Estimates, from a fitted model

compound | ML-estimated formation enthalpy [eV/atom]
Ge2F2O, -1.84
LuPt, -1.18
Ag8SiSe6, -0.23
BrLuS, -2.24
Bi2KSb3Te11, -0.22
Sc4.2Ni8.8, -0.49
monoclinic O5P3 (P2/c, No. 13), -2.00
Cu2AgInSe4 (I-42m), -0.33
Co3GdO10P2, -2.39
ZrZn3F10, -3.11
orthorhombic LaCo0.5Fe0.5O2.982 (Pnma, No. 62), -2.73
F2Y, -3.74
In0.07Co2.93S4, -0.54
Ho2Se3, -2.10
Nd0.5La0.5H1.9, -0.72
Ge3Y, -0.53
LiS9Ti5, -1.51
HfAl2.5Zn0.5, -0.43
Ca2HfO4, -3.61
Be2N2Zn, -0.86
Cl6Cs2KY, -2.51
Rb0.06Na0.94Cl, -2.14
Ir0.6633Cr0.0067Se2, -0.39
NdAgF4, -3.25